Rough figures, taken from calculations and perturbed at random

Within approximate r2SCAN, Cu_i diffusion in hexagonal BN [P6_3/mmc] (charge state +1) (remark: The lowest form's or the saddle's largest moves, in the smaller cell and then in HSE06, add up to over 0.8 Å, so HSE06's value is less sure) is found to have a (0 0 1) in-plane migration barrier of 0.24 eV. Within approximate r2SCAN, Ti_i diffusion in bulk 2H-WSe2 [P6_3/mmc] (charge state +2, unpaired electrons: 2) (remark: r2SCAN's barrier changed by -0.13 eV from the smaller supercell to the larger, so it may not be converged in the cell's size) is found to have a (0 0 1) in-plane migration barrier of 1.04 eV. In_i diffusion in monoclinic ZrO2 [P2_1/c] (charge state +1) was studied in approximate r2SCAN, where its (1 0 0) in-plane migration barrier equals 1.71 eV. Br migration by the interstitial mechanism in AlAs [F-43m] (zinc-blende, charge -1) was studied in approximate r2SCAN, where its Em (3D) equals 0.25 eV.